According to ML-r2SCAN, quasi-harmonic to first order, Li₂NiSi₂ (space group P-3m1) has an average linear CTE at 300 K (r2SCAN) of 19.9 ppm/°C.
At the ML-r2SCAN+rVV10 with HSE06 band edges level, an α-W (110)/orthorhombic Si₂CN₄ (100) Schottky contact (remark: this method failed a lab check) shows an n-type SBH of 3.00 eV.
According to ML-r2SCAN+rVV10 with HSE06 band edges, the trigonal MgI₂ (0001)/cubic CaS (100) heterointerface has a hole barrier from MgI₂ into CaS of -1.44 eV.
According to ML-r2SCAN with HSE06's shift, amorphous Sb39Ge19Te34S8 (remark: a learned potential made the glass; this method failed a lab check) has an estimated band gap energy by the Tauc method of 0.41 eV.
According to ML-LDA, SrBa₂Ge₂ (space group I4/mmm) has an estimated bandgap energy of 0.00 eV.
At the ML-r2SCAN level, an IrGa gate on a-Al₂O₃ (remark: a learned potential made the glass; this method failed a lab check) shows an effective work function (EWF) of 4.26 eV.
According to ML-r2SCAN, Ir3Be on amorphous ZrO2 (remark: a learned potential made the glass; this method failed a lab check) has an effective work function (EWF) of 4.60 eV.
According to ML-r2SCAN, ZnAl₂TiN₄ (space group Pmn2₁) has a low-frequency dielectric constant of 11.3.
At the ML-r2SCANh level, NaSrNb₂O₆F (space group I-4m2) shows an optical dielectric constant of 3.75.
According to ML-r2SCAN with HSE06 band edges, a HfZn₂/CdSe (10-10) Schottky contact (remark: this method failed a lab check) has an n-type SBH of -0.20 eV.
At the ML-r2SCAN level, Ba₃CO₅ (space group I4/mcm) shows a G of 35.0 GPa.
According to ML-r2SCAN+rVV10 with HSE06 band edges, the Pd (110)/antimonene monolayer junction (remark: this method failed a lab check) has an n-type SBH of 1.03 eV.
According to ML-r2SCAN+rVV10, glassy Si-As (11 at.% As, balance Si) (remark: a learned potential made the glass) has a modulus of elasticity in tension of 92 GPa.
At the ML-r2SCAN+rVV10 level, a neutral Te vacancy in Te2P2Se3S3 (space group P-1) (Te-rich) shows an energy of formation of 0.80 eV.
At the ML-r2SCAN+rVV10 level, amorphous Ag16Se60Te10S14 (remark: a learned potential made the glass) shows a dens. of 5.11 g/cc.
At the ML-r2SCAN level, Ag₂MoGeN₄ (space group I4₁22) shows a formation energy per atom of 0.14 eV atom⁻¹.
According to ML-RPBE, the (131) face of Ir₅N (space group Cmmm) has a DFT-RPBE adsorption energy E_ads of O of 0.69 eV.
At the ML-r2SCAN+rVV10 level, glassy Te-Hf-Bi-Se (27 at.% Hf, 26 at.% Bi and 18 at.% Se, balance Te) (remark: a learned potential made the glass) shows a ΔE_form of -0.54 eV atom⁻¹.
At the ML-r2SCAN with HSE06 band edges level, the La_Hf defect in CaBi₂HfS₆ (space group R3) (in the growth that favours it most) (remark: further charges may be stable) shows a formation energy with the Fermi level at midgap of 0.54 eV.
At the ML-r2SCAN level, columbite-type zinc metavanadate shows an ε∞ (r2SCAN) of 6.53.
At the ML-r2SCANh level, Nd₃Si₆N₁₁ (space group P4bm) shows a low-frequency dielectric constant of 12.5.
At the ML-r2SCAN with HSE06 band edges level, the Zr_Dy defect in Dy₂Zr₂O₇ (space group C2/m) (remark: further charges may be stable; 4f levels left out) shows an E(+/0) - E_VBM of 5.10 eV.
According to ML-r2SCAN+rVV10 with HSE06 band edges, a hexagonal Zr₅Si₃ (10-10)/orthorhombic SrCaSi (001) Schottky contact, coincidence cell 2 (remark: this method failed a lab check) has an n-type SBH of 0.36 eV.
According to ML-r2SCAN+U+rVV10, K₆UBr₈ (space group Fm-3m) has a conduction-band effective mass of 2.20 m_0.
According to ML-r2SCAN+rVV10, the (10-11) face of Y₄NiRh₂ (space group R-3m) has a work function of 2.90 eV.
At the ML-r2SCAN level, a dilute Rh dopant in molybdenum shows an enthalpy of solution from the pure element of 0.60 eV.
At the ML-r2SCAN level, Rb₃La₂ScSe₆ (space group C2/c) shows a bulk modulus B0 of 34.7 GPa.
At the ML-r2SCAN level, a crystalline MoAgN₂ gate on a-HfO₂, with 2 O/nm² at the interface (remark: a learned potential made the glass; this method failed a lab check) shows an effective work function (EWF) of 4.58 eV.
According to ML-r2SCAN, the (112) face of Mg₄GaSn₃ (space group Pmm2) has a work function of 4.02 eV.
At the ML-r2SCAN level, a largely disordered BaW gate on a-Al₂O₃ (remark: a learned potential made the glass; this method failed a lab check) shows an effective work function (EWF) of 3.12 eV.
At the ML-r2SCAN level, NaLa2OsO6 (space group P21/c) shows a conduction-band effective mass of 5.0 m_0.
According to ML-r2SCAN, Rh₂VNi₁₂Al (space group P-6m2) has a G of 91 GPa.